Learned estimates of DFT results for possibly hypothetical materials (not first-principles results).

Q: What does ML-r2SCAN+rVV10 give for Al0.55B0.45O0.435N0.71 glass (remark: a learned potential made the glass)?
A: The Young's modulus of elasticity is 169 GPa.

Q: What does ML-r2SCAN+rVV10 give for Al24Te76 glass (remark: a learned potential made the glass)?
A: The Young's modulus of elasticity is 22.1 GPa.

Q: What does ML-r2SCAN+rVV10 give for 74.9ZnO-11.7Ga2O3-13.4HfO2 glass (mol%) (remark: a learned potential made the glass)?
A: The Young's modulus of elasticity is 100 GPa.

Q: What does ML-r2SCAN+rVV10 give for 35.9ZnO-34.9SnO2-26.7SiO2-2.6Ga2O3 glass (mol%) (remark: a learned potential made the glass)?
A: The Young's modulus of elasticity is 97 GPa.

Task: estimate the ML-r2SCAN+rVV10 result for amorphous B64Si36 at 2.372 g/cm³ (remark: a learned potential made the glass).
Answer: Young's modulus of elasticity 192 GPa

Task: estimate the ML-r2SCAN+rVV10 result for amorphous Al46Zr32Pb22 oxide (remark: a learned potential made the glass).
Answer: Young's modulus of elasticity 90 GPa

Task: estimate the ML-r2SCAN+rVV10 result for Ag13W10Si30Te47 glass (remark: a learned potential made the glass).
Answer: Young's modulus of elasticity 36.8 GPa

Q: What does ML-DFT (r2SCAN) give for glassy W52Zr10Y10B28 (remark: a learned potential made the glass; the modulus is about 15% above a fully relaxed glass's)?
A: The Young's modulus of elasticity is 180 GPa.

Q: What does ML-r2SCAN+rVV10 give for amorphous Zr65Cr24Zn11 oxide (remark: a learned potential made the glass)?
A: The Young's modulus of elasticity is 112 GPa.

Task: estimate the ML-r2SCAN+rVV10 result for amorphous Sc57Al16Ti15Y12 oxide (remark: a learned potential made the glass).
Answer: Young's modulus of elasticity 134 GPa

Task: estimate the ML-r2SCAN+rVV10 result for Ba4C90H6 glass (ρ = 2.314 g/cm³) (remark: a learned potential made the glass).
Answer: Young's modulus of elasticity 251 GPa

Task: estimate the ML-r2SCAN+rVV10 result for amorphous Si67H22N11 at 1.855 g/cm³ (remark: a learned potential made the glass).
Answer: Young's modulus of elasticity 65 GPa

Task: estimate the ML-r2SCAN+rVV10 result for 47.6WO3-19B2O3-33.3TiO2 glass (mol%) (remark: a learned potential made the glass).
Answer: Young's modulus of elasticity 46.3 GPa

Task: estimate the ML-r2SCAN+rVV10 result for 66.3TiO2-25ZnO-8.7Ta2O5 glass (mol%) (remark: a learned potential made the glass).
Answer: Young's modulus of elasticity 111 GPa

Task: estimate the ML-DFT (r2SCAN) result for glassy Nb55Ga24Ni16W5 (remark: a learned potential made the glass; the modulus is about 15% above a fully relaxed glass's).
Answer: Young's modulus of elasticity 137 GPa

Task: estimate the ML-DFT (r2SCAN) result for glassy Ta69Fe24Hf7 (remark: a learned potential made the glass; the modulus is about 15% above a fully relaxed glass's).
Answer: Young's modulus of elasticity 133 GPa

Q: What does ML-r2SCAN+rVV10 give for amorphous B37Ca35Si28 oxide (remark: a learned potential made the glass)?
A: The Young's modulus of elasticity is 61 GPa.

Q: What does ML-r2SCAN+rVV10 give for amorphous Al52Y24Mg24 oxynitride with 23% N (remark: a learned potential made the glass)?
A: The Young's modulus of elasticity is 135 GPa.

Q: What does ML-r2SCAN+rVV10 give for Si0.84Ti0.16O0.918N0.721 glass (remark: a learned potential made the glass)?
A: The Young's modulus of elasticity is 142 GPa.

Task: estimate the ML-r2SCAN+rVV10 result for glassy Sn93Ti7 (ρ = 2.439 g/cm³) (remark: a learned potential made the glass).
Answer: Young's modulus of elasticity 64 GPa

Task: estimate the ML-r2SCAN+rVV10 result for amorphous Ga82Zn18 oxide (remark: a learned potential made the glass).
Answer: Young's modulus of elasticity 108 GPa

Q: What does ML-r2SCAN+rVV10 give for amorphous Mo65B24Al11 oxide (remark: a learned potential made the glass)?
A: The Young's modulus of elasticity is 41.4 GPa.

Task: estimate the ML-r2SCAN+rVV10 result for Zr0.58Si0.26Y0.16O1.518N0.268 glass (remark: a learned potential made the glass).
Answer: Young's modulus of elasticity 123 GPa

Q: What does ML-r2SCAN+rVV10 give for amorphous P58Ni22Zr20 oxynitride with 42% N (remark: a learned potential made the glass)?
A: The Young's modulus of elasticity is 112 GPa.

Task: estimate the ML-r2SCAN+rVV10 result for amorphous B70Ge10N10H10 at 2.891 g/cm³ (remark: a learned potential made the glass).
Answer: Young's modulus of elasticity 422 GPa

Task: estimate the ML-r2SCAN+rVV10 result for Ta32Te6Se62 glass (remark: a learned potential made the glass).
Answer: Young's modulus of elasticity 40.2 GPa

Task: estimate the ML-r2SCAN+rVV10 result for amorphous Se57Bi34Ge9 oxide (remark: a learned potential made the glass).
Answer: Young's modulus of elasticity 41.2 GPa

Q: What does ML-DFT (r2SCAN) give for amorphous Co74Zr23P3 (remark: a learned potential made the glass; the modulus is about 15% above a fully relaxed glass's)?
A: The Young's modulus of elasticity is 133 GPa.

Task: estimate the ML-r2SCAN+rVV10 result for amorphous silicon tellurium magnesium boron oxynitride (Te/(Si+Te+Mg+B) = 0.35, Mg/(Si+Te+Mg+B) = 0.2, B/(Si+Te+Mg+B) = 0.08, N/(N+O) = 0.5) (remark: a learned potential made the glass).
Answer: Young's modulus of elasticity 90 GPa

Q: What does ML-r2SCAN+rVV10 give for Nb27Si61H12 glass (ρ = 2.723 g/cm³) (remark: a learned potential made the glass)?
A: The Young's modulus of elasticity is 174 GPa.

Task: estimate the ML-r2SCAN+rVV10 result for 55.8TiO2-38.9HfO2-5.3Nb2O5 glass (mol%) (remark: a learned potential made the glass).
Answer: Young's modulus of elasticity 128 GPa

Q: What does ML-r2SCAN+rVV10 give for amorphous P64Si36 oxynitride with 50% N (remark: a learned potential made the glass)?
A: The Young's modulus of elasticity is 129 GPa.